Surrogate-model predictions

ML-estimated r2SCAN+rVV10 gives Sb(0001)/wurtzite-structured AlN(10−10) (remark: this method failed its lab check) an ideal work of separation of 0.7 J/m^2. ML-estimated r2SCAN+rVV10 predicts that a hexagonal Zr(0001)/tetragonal Hf₂Ge(211) junction has an ideal work of separation of 3.64 J/m^2. ML-estimated r2SCAN+rVV10 predicts that a fcc Cu(110)/D03 Fe₃Al(100) junction has an ideal work of separation of 3.39 J/m^2. ML-estimated r2SCAN+rVV10 predicts that a cubic RhSi(110)/tetragonal CuInS₂(110) junction (remark: this method failed a lab check: work of separation) has an ideal work of separation of 1.19 J/m^2.